These calculated values have been blurred a little, so none is exact.

For a system consisting of Sb substituting for P at the In0.5Al0.5P/In0.5Ga0.5P(001) heterointerface (1.55×10¹⁴ atoms/cm²), the approximate hybrid DFT (HSE06) energy relative to the main interface site (in place of P, in the first atomic layer of In0.5Ga0.5P) is about 0.07 eV.
Note that the approximate DFT (r2SCAN) energy relative to the main interface site (in place of P, in the sixth atomic layer of InP) for carbon substituted for arsenic or phosphorus at the interface between In0.5Ga0.5As and the InP(001) substrate (1.43×10¹⁴ atoms/cm²) is about 0.20 eV.
With approximate DFT (r2SCAN), the energy relative to the main interface site (as an interstitial, in the interior of Si0.75Ge0.25) for the Si0.75Ge0.25/Si(110) interface containing Br interstitials (1.19×10¹⁴ atoms/cm²) (remark: another sort of site lies lower; the alloy is an ordered stand-in) is about -0.05 eV.
For Pb substituting for Ge or Si at the Si/Si0.75Ge0.25(001) interface (1.66×10¹⁴ atoms/cm²) (remark: the alloy is an ordered stand-in), the energy relative to the main interface site (in place of Si, in the sixth atomic layer of Si0.75Ge0.25) at the approximate DFT (r2SCAN) level of theory is about 0.01 eV.
In this work, the energy relative to the main interface site (in place of Si, in the interior of Si) for substitutional Ga on Ge or Si sites at the Si0.75Ge0.25/Si(001) interface (1.69×10¹⁴ atoms/cm²) (remark: the alloy is an ordered stand-in) at the approximate DFT (r2SCAN) level is 0.13 eV.
We report the approximate hybrid DFT (HSE06) energy relative to the main interface site (in place of N, in the fourth atomic layer of GaN) for O substituting for N at the AlN/GaN(0001) heterointerface (2.85×10¹⁴ atoms/cm²) as 0.04 eV.
With approximate hybrid DFT (HSE06), the energy relative to the main interface site (in place of Ga, in the first atomic layer of Al0.5Ga0.5As) for indium substituted for aluminum or gallium at the interface between Al0.5Ga0.5As and the GaAs(001) substrate (1.56×10¹⁴ atoms/cm²) is about 0.0 eV.
Evaluating the energy relative to the main interface site (in place of Ga, in the interior of GaAs) for tin substituted for aluminum or gallium at the interface between Al0.5Ga0.5As and the GaAs(001) substrate (1.56×10¹⁴ atoms/cm²) with approximate DFT (r2SCAN) gives about 0.08 eV.
For Bi substituting for As at the In0.5Al0.5As/In0.5Ga0.5As(001) heterointerface (1.44×10¹⁴ atoms/cm²), the approximate hybrid DFT (HSE06) energy relative to the main interface site (in place of As, in the first atomic layer of In0.5Ga0.5As) is about 0.08 eV.
Density functional theory with approximate DFT (r2SCAN) puts the energy relative to the main interface site (in place of Si, in the sixth atomic layer of Si) for substitutional S on Ge or Si sites at the Ge/Si(111) interface (1.95×10¹⁴ atoms/cm²) at 0.01 eV.
The approximate DFT (r2SCAN) number for the energy relative to the main interface site (in place of Ge, in the second atomic layer of Ge) of Pb substituting for Ge or Si at the interface between Si0.5Ge0.5 and the Ge(001) substrate (1.55×10¹⁴ atoms/cm²) (remark: the alloy is an ordered stand-in) is about 0.04 eV.
The table lists the approximate DFT (r2SCAN) energy relative to the main interface site (in place of Si, in the interior of Si) for N in place of Ge or Si at the interface of Si0.5Ge0.5 on Si(111) (1.95×10¹⁴ per cm²) (remark: another sort of site lies lower; the alloy is an ordered stand-in) as about 0.1 eV.
For substitutional S on Ge or Si sites at the Si0.75Ge0.25/Si(110) interface (1.19×10¹⁴ atoms/cm²) (remark: the alloy is an ordered stand-in), we find the approximate DFT (r2SCAN) energy relative to the main interface site (in place of Si, in the second atomic layer of Si) to be 0.12 eV.
The value we adopt for the approximate hybrid DFT (HSE06) energy relative to the main interface site (as an interstitial, in the interface) of F as an interstitial at the interface of Si0.75Ge0.25 on Si(110) (1.19×10¹⁴ per cm²) (remark: the alloy is an ordered stand-in) is 0.06 eV.
The approximate hybrid DFT (HSE06) prediction for the energy relative to the main interface site (in place of Al, in the first atomic layer of AlAs) of Mg in place of Al or Ga at the interface of AlAs on GaAs(001) (1.56×10¹⁴ per cm²) is 0.0 eV.
In this work, the energy relative to the main interface site (in place of N, in the sixth atomic layer of GaN) for S in place of N at the interface of In0.25Ga0.75N on GaN(0001) (2.85×10¹⁴ per cm²) at the approximate DFT (r2SCAN) level is about 0.47 eV.
Density functional theory with approximate DFT (r2SCAN) puts the energy relative to the main interface site (in place of Ge, in the interior of Si0.5Ge0.5) for substitutional Sn on Ge or Si sites at the Si0.5Ge0.5/Si(111) interface (1.95×10¹⁴ atoms/cm²) (remark: the alloy is an ordered stand-in) at about 0.1 eV.
